Learned estimates of DFT results for possibly hypothetical materials:

Calculations on Ca2Ce3O8 (I41/a) with ML-r2SCANh yield an electronic permittivity of 4.49.
With ML-HSE06, we obtain for Ti3Sb2Pb2Se4O21 (Cm) an electronic permittivity of 4.23.
Calculations on U2Ag6TeO12 (P4122) with ML-r²SCAN yield an electronic permittivity of 5.65.
Calculations on NiMoO4 (I41md) with ML-r2SCAN+U and HSE06 yield an electronic permittivity of 5.99.
Calculations on La3Sm16BiO30 (Pm) with ML-HSE06 yield an electronic permittivity of 3.98.
Calculations on Nd2ScO3N (I4mm) with ML-r²SCAN yield an electronic permittivity of 5.56.
Calculations on La3NiAlS7 (P63) with ML-r2SCAN and HSE06 yield an electronic permittivity of 6.01.
With ML-r2SCAN0, we obtain for Ba3Ga4O9 (P-1) an electronic permittivity of 2.96.
Calculations on Sm3Si3Bi7O21 (Cmc21) with ML-r²SCAN yield an electronic permittivity by r2SCAN of 4.63.
With ML-r2SCAN and r2SCAN+rVV10, we obtain for Na4ZnP2 (R-3m) an electronic permittivity of 5.01.
Calculations on CaB2O4 (Ama2) with ML-HSE06 yield an electronic permittivity of 2.90.
Calculations on Gd2Pa3Br12Cl6 (I41/amd) with ML-HSE06 yield an electronic permittivity of 3.72.
Calculations on Tm(SO3)Cl (Pnma) with ML-HSE06 yield an electronic permittivity of 2.86.
Calculations on Rb3Os3S4O8F3 (C2/m) with ML-r²SCAN yield an electronic permittivity of 3.22.
With ML-HSE06, we obtain for CaCu3AgMo2O14 (P1) an electronic permittivity of 5.80.
Calculations on La16Ir15SbO48 (P-1) with ML-r²SCAN yield an electronic permittivity of 7.62.
Calculations on ZrSnSe4O12 (P1) with ML-r²SCAN yield an electronic permittivity of 3.59.
With ML-r²SCAN, we obtain for Si3P2O9 (I-43m) an electronic permittivity by r2SCAN of 2.30.
Calculations on ScIn7O12 (R-3) with ML-r²SCAN yield an electronic permittivity of 4.29.
With ML-r²SCAN, we obtain for Sr2Li2HfCr2Se8 (P-1) an electronic permittivity by r2SCAN of 8.1.
Calculations on Cs4MgBi2 (P1) with ML-r²SCAN yield an electronic permittivity by r2SCAN of 6.41.
With ML-r²SCAN, we obtain for BaYAlTeO7 (P-31c) an electronic permittivity of 3.26.
Calculations on PbSn9O20 (Cmmm) with ML-HSE06, on the structure from r2SCAN+U yield an electronic permittivity of 4.08.
Calculations on CaTiF5 (C2/c) with ML-HSE06 yield an electronic permittivity of 2.08.
Calculations on RhGeSbO6 (P-31c) with ML-r2SCAN and HSE06 yield an electronic permittivity of 4.93.
With ML-HSE06, we obtain for BiGaO3 (Pmc21) an electronic permittivity of 5.04.
With ML-r²SCAN, we obtain for Ba8SnGe7O17 (P213) an electronic permittivity by r2SCAN of 4.46.
With ML-r²SCAN, we obtain for TiZr2O6 (P42/mnm) an electronic permittivity of 5.36.
Calculations on Rb2LaPuO6 (Fm-3m) with ML-r²SCAN yield an electronic permittivity of 4.57.
With ML-r²SCAN, we obtain for CdCu3O4 (P3m1) an electronic permittivity of 7.16.
With ML-r2SCAN+U and HSE06, we obtain for Zr7PN16 (P1) an electronic permittivity of 8.2.
With ML-r2SCAN+U and HSE06, we obtain for Y2Mn3AlB2NO15 (P-1) an electronic permittivity of 4.29.